junction between In0.5625Al0.4375As0.625P0.375 and AlAsSb (37.5% Sb) (substrate: InP(001)) by ML-HSE06 with spin–orbit coupling (remark: this method failed a lab check) => ΔE_c (AlAs0.625Sb0.375 relative to In0.5625Al0.4375As0.625P0.375) 0.2 eV
junction between In0.4375Ga0.5625As0.4375Sb0.5625 and InGaAs (25% In) (substrate: GaSb(001)) by ML-HSE06 with spin–orbit coupling (remark: this method failed a lab check) => ΔE_c (In0.25Ga0.75As relative to In0.4375Ga0.5625As0.4375Sb0.5625) -0.3 eV
junction between GaAsSb (56.25% Sb) and Al0.9375Ga0.0625As0.3125Sb0.6875 (substrate: InAs(001)) by ML-HSE06 with spin–orbit coupling (remark: this method failed a lab check) => ΔE_c (Al0.9375Ga0.0625As0.3125Sb0.6875 relative to GaAs0.4375Sb0.5625) 0.6 eV
junction between InGaSb (87.5% In) and InAlSb (12.5% In) (substrate: GaSb(110)) by ML-HSE06 with spin–orbit coupling (remark: this method failed a lab check) => ΔE_c (In0.125Al0.875Sb relative to In0.875Ga0.125Sb) 0.6 eV
AlAs0.25P0.75/Al0.625Ga0.375As on GaAs(001) by ML-HSE06 with spin–orbit coupling (remark: this method failed a lab check) => ΔE_c (Al0.625Ga0.375As relative to AlAs0.25P0.75) 0.6 eV
Zn0.25Cd0.75Se/Cd0.5625Mg0.4375Se on InP(001) by ML-HSE06 with spin–orbit coupling (remark: this method failed a lab check) => ΔE_c (Cd0.5625Mg0.4375Se relative to Zn0.25Cd0.75Se) 0.4 eV
junction between Hg0.25Cd0.75S0.0625Te0.9375 and InAlSb (25% In) (substrate: Zn0.1875Cd0.8125Te(001)) by ML-HSE06 with spin–orbit coupling (remark: this method failed a lab check) => ΔE_c (In0.25Al0.75Sb relative to Hg0.25Cd0.75S0.0625Te0.9375) 0.8 eV
GaAs0.375Sb0.625/GaAs0.375Sb0.625 on InAs(001) by ML-HSE06 with spin–orbit coupling (remark: this method failed a lab check) => ΔE_c (second layer relative to the first layer) 0.0 eV
junction between AlGaN (50% Al) and InAlN (25% In) (substrate: Al0.1875Ga0.8125N(10−10)) by ML-HSE06 with spin–orbit coupling (remark: this method failed a lab check) => ΔE_c (In0.25Al0.75N relative to Al0.5Ga0.5N) -0.5 eV
junction between InGaAs (31.25% In) and Ge (substrate: InP(001)) by ML-HSE06 with spin–orbit coupling (remark: this method failed a lab check) => ΔE_c (Ge relative to In0.3125Ga0.6875As) 0.1 eV
junction between InAsSb (6.25% Sb) and CdS0.375Se0.0625Te0.5625 (substrate: GaAs(001)) by ML-HSE06 with spin–orbit coupling (remark: this method failed a lab check) => ΔE_c (CdS0.375Se0.0625Te0.5625 relative to InAs0.9375Sb0.0625) 0.3 eV
junction between MgZnO (25% Mg) and MgZnO (37.5% Mg) (substrate: GaN(0001)) by ML-HSE06 with spin–orbit coupling (remark: this method failed a lab check) => ΔE_c (Mg0.375Zn0.625O relative to Mg0.25Zn0.75O) 0.2 eV
junction between ZnCdSe (62.5% Zn) and AlGaAs (81.25% Al) (substrate: GaAs(110)) by ML-HSE06 with spin–orbit coupling (remark: this method failed a lab check) => ΔE_c (Al0.8125Ga0.1875As relative to Zn0.625Cd0.375Se) 0.5 eV
junction between AlGaAs (56.25% Al) and Ge (substrate: Si0.0625Ge0.9375(001)) by ML-HSE06 with spin–orbit coupling (remark: this method failed a lab check) => ΔE_c (Ge relative to Al0.5625Ga0.4375As) -0.2 eV
junction between InGaAs (62.5% In) and Ge (substrate: AlAs(001)) by ML-HSE06 with spin–orbit coupling (remark: this method failed a lab check) => ΔE_c (Ge relative to In0.625Ga0.375As) 0.4 eV
junction between ZnCdSe (43.75% Zn) and AlAsP (75% P) (substrate: GaAs(110)) by ML-HSE06 with spin–orbit coupling (remark: this method failed a lab check) => ΔE_c (AlAs0.25P0.75 relative to Zn0.4375Cd0.5625Se) 0.4 eV